Estimates, from a fitted model

Columns: ML-estimated enthalpy of formation ΔH_f [eV/atom]; ML-estimated Debye temperature [K]; ML-estimated thermal conductivity k [W/(m K)]
RbP (I4_1/a, #88): -0.49 185 1.10
NaMnMoP3: -0.55 365 4.60
Li3BF6: -3.22 431 2.10
Fe0.2Co0.8S1.043: -0.52 384 4.54
Cd3InCl3F6: -2.13 232 1.35
CdAsHO4: -1.43 327 2.73
Ce5Sb3: -1.06 196 1.75
CuMnS2: -0.63 267 5.6
Ho11As4In9: -0.87 243 12.9
SrGe3P3IrRh5: -0.73 350 5.6
TbOF: -4.21 405 5.00
Rb2SrF4: -3.45 257 1.59
LuCoPO: -2.05 359 11.1
NdSbO4 (P2_1/c, #14): -2.66 423 4.77
V3P2: -0.86 544 8.3
Gd4Pb3Si3W2O21: -2.82 337 1.42